Surrogate-model predictions

- YIr2(100) on a ruthenium aluminide (100) substrate: ML-estimated r2SCAN+rVV10 work of separation 4.18 J/m²